Machine-learning estimates for materials that may not exist:

amorphous As63La37 oxide / ML-r2SCAN+rVV10 (remark: a learned potential made the glass) / formation energy -2.4 eV/atom
amorphous In84W16 oxynitride with 37% N / ML-r2SCAN+rVV10 (remark: a learned potential made the glass) / formation energy -1.3 eV/atom
amorphous Zr58N24C18 at 2.855 g/cm³ / ML-r2SCAN+rVV10 (remark: a learned potential made the glass) / formation energy -0.8 eV/atom
glassy Ge0.1Te0.45Se0.45 / ML-r2SCAN+rVV10 (remark: a learned potential made the glass) / formation energy 0.0 eV/atom
glassy Sb0.26Se0.12S0.62 / ML-r2SCAN+rVV10 (remark: a learned potential made the glass) / formation energy -0.1 eV/atom
amorphous Zn50In30Sb11Al9 oxide / ML-r2SCAN+rVV10 (remark: a learned potential made the glass) / formation energy -1.8 eV/atom
glassy Si0.76Mg0.24O1.76 / ML-r2SCAN+rVV10 (remark: a learned potential made the glass) / formation energy -3.0 eV/atom
glassy Zr0.15In0.05S0.8 / ML-r2SCAN+rVV10 (remark: a learned potential made the glass) / formation energy -0.6 eV/atom
glassy SiTiOxNy (Si:Ti = 61:39, O:N = 77:23) / ML-r2SCAN+rVV10 (remark: a learned potential made the glass) / formation energy -2.6 eV/atom
glassy Lu0.37Ge0.22Zn0.21Ga0.2O1.505 / ML-r2SCAN+rVV10 (remark: a learned potential made the glass) / formation energy -2.5 eV/atom
amorphous Bi60Sn26Ga14 oxide / ML-r2SCAN+rVV10 (remark: a learned potential made the glass) / formation energy -1.5 eV/atom
glassy Si0.63La0.2Y0.12Ti0.05O1.84 / ML-r2SCAN+rVV10 (remark: a learned potential made the glass) / formation energy -3.3 eV/atom
glassy LaPOxNy (La:P = 87:13, O:N = 65:35) / ML-r2SCAN+rVV10 (remark: a learned potential made the glass) / formation energy -2.8 eV/atom
amorphous Al67Co33 oxynitride with 50% N / ML-r2SCAN+rVV10 (remark: a learned potential made the glass) / formation energy -1.8 eV/atom
glassy In0.55Ga0.2Al0.17Sn0.08O1.54 / ML-r2SCAN+rVV10 (remark: a learned potential made the glass) / formation energy -2.1 eV/atom
amorphous In74Zn13Si11Pb2 oxide / ML-r2SCAN+rVV10 (remark: a learned potential made the glass) / formation energy -1.9 eV/atom
glassy In0.5Zn0.34Sn0.16O1.41 / ML-r2SCAN+rVV10 (remark: a learned potential made the glass) / formation energy -1.7 eV/atom
glassy B0.72Y0.28O1.5 / ML-r2SCAN+rVV10 (remark: a learned potential made the glass) / formation energy -3.0 eV/atom
amorphous Ca61Mg30Y9 / ML-DFT-r2SCAN (remark: a learned potential made the glass) / formation energy 0.0 eV/atom
amorphous Si44Ni38Al18 oxide / ML-r2SCAN+rVV10 (remark: a learned potential made the glass) / formation energy -2.6 eV/atom
glassy Ca0.62Si0.18Na0.14Lu0.06O1.14 / ML-r2SCAN+rVV10 (remark: a learned potential made the glass) / formation energy -3.1 eV/atom
glassy Sc0.41N0.27H0.32 (ρ = 1.558 g/cm³) / ML-r2SCAN+rVV10 (remark: a learned potential made the glass) / formation energy -1.4 eV/atom
amorphous Si73Ba27 oxide / ML-r2SCAN+rVV10 (remark: a learned potential made the glass) / formation energy -3.1 eV/atom
amorphous In62B38 oxynitride with 24% N / ML-r2SCAN+rVV10 (remark: a learned potential made the glass) / formation energy -1.7 eV/atom